Values estimated by a neural network for known or invented materials (not first-principles results):

ML-r2SCAN predicts that a (0 0 1)-oriented surface of monoclinic Co4Ti5Ge (space group #12) has a r²SCAN ΔE_ads(O) of -2.76 eV.
ML-r2SCAN+rVV10 predicts that a-Si0.76Zr0.24O0.8N0.8 (remark: a learned potential made the glass) has an energy of formation from the elements of -2.09 eV atom⁻¹.
ML-r2SCAN gives Mg8Ga8Ag7Au6S (space group Pm) a ΔEf of -0.34 eV atom⁻¹.
ML-r2SCAN+rVV10 predicts that monoclinic Ti2PdS4 (space group #12) has a K0 of 88 GPa.